Estimated by a model fitted to DFT

compound & symmetry & system & functional & result \\
\hline
diamond cubic Si & Fd-3m & defect pair of a substitutional antimony impurity and interstitial sodium & ML-estimated DFT-HSE06 & pair binding energy ((Sb_Si–Na_i)^{×} from Sb_Si^{•} + Na_i^{•} + 2 e⁻, isolated defects minus complex) -0.05 eV \\
3C-SiC & F-43m & B on C's site next to Br on C's site & estimated DFT-HSE06 & pair binding energy (neutral pair from neutral constituents, isolated defects minus complex) 2.32 eV \\
zinc blende GaAs & - & defect pair of a gallium vacancy defect and a native arsenic interstitial & surrogate DFT-HSE06 & pair binding energy ((Vac_Ga–As_i)′′ from Vac_Ga′′′ + As_i^{•}, isolated defects minus complex) 2.16 eV \\
zircon (ZrSiO4) & - & defect pair of zinc incorporated on the silicon sublattice and zinc incorporated on the zirconium sublattice & ML-predicted DFT-HSE06 & pair binding energy (p-type limit, EF = Ev, isolated defects minus complex) 0.6 eV \\
monoclinic Ga2O3 & - & defect pair of germanium incorporated on the gallium sublattice and interstitial nickel & estimated DFT-HSE06 & pair binding energy ((Ge_Ga–Ni_i)^{••} from Ge_Ga^{•} + Ni_i^{•}, isolated defects minus complex) -0.48 eV \\
α-SnO & P4/nmm & defect pair of silicon incorporated on the oxygen sublattice and zinc incorporated on the tin sublattice & ML-predicted DFT-HSE06 & pair binding energy (p-type limit, EF = Ev, isolated defects minus complex) 2.77 eV \\
α-CaF2 & - & defect pair of beryllium incorporated on the calcium sublattice and magnesium incorporated on the calcium sublattice & ML-predicted DFT-HSE06 & pair binding energy ((Be_Ca–Mg_Ca)^{×} from Be_Ca^{×} + Mg_Ca^{×}, isolated defects minus complex) 0.26 eV \\
cubic Y2O3 & Ia-3 & Ge on Y's site next to interstitial Be & ML-estimated DFT-HSE06 & pair binding energy ((Ge_Y–Be_i)^{•••} from Ge_Y^{•} + Be_i^{••}, isolated defects minus complex) 0.28 eV \\